# Neural-network predictions for real and hypothetical materials (not simulated directly)

LiY2SbO6 (R3) by ML-DFT-r2SCAN -> ν of the strongest IR band 390 cm⁻¹
CsRbLi2Pu2Te6 (Cc) by ML-r²SCAN+rVV10 -> ΔE to next VB (same spin) 0.034 eV
BaICl (Pnma) by ML-r²SCAN+rVV10 -> elastic modulus c44 16.7 GPa
VCr2Mn (Immm) by ML-DFT-r2SCAN -> spectral width of the hyperbolic regime 0.000 eV
NiSi2O5 (Cm) by ML-r²SCAN+U -> magnetisation μ0M 0.005 T
Ba2TeS (P6_3/mmc) by ML-r²SCAN+rVV10 -> band-gap shift per unit pressure -47 meV/GPa
Sr4Al7Zn8Fe10W (P-4m2) by ML-DFT-r2SCAN -> ħω of the lowest plasmon 13.5 eV
Sc3PdGe3 (C2/m) by ML-DFT-r2SCAN -> Young's modulus E 150 GPa
CuSeO4 (P-6m2) by ML-r²SCAN and HSE06 -> R (below Eg) 0.085
MnFe2Pd6 (C2/m) by ML-DFT-r2SCAN -> product of resistivity and electron mean free path along the most favourable axis 12.7 ×10⁻¹⁶ Ω m²
Cu2Ru (I4/mmm) by ML-DFT-r2SCAN -> E_coh 4.53 eV atom⁻¹
Sr5ZnSn3 (P6_3/mcm) by ML-DFT-r2SCAN -> total magnetic moment per atom 0.001 Bohr magnetons per atom